Output of a DFT surrogate for materials that may not exist (not first-principles results):

ML-HSE06 hybrid DFT run on Li₂BeCl₄ (lithium beryllium chloride) (I4̄2d) finished: predicted direct band gap = 7.5 eV
ML-r2SCAN meta-GGA run on SnZnMo3O8 (P63mc) finished: predicted direct band gap = 1.3 eV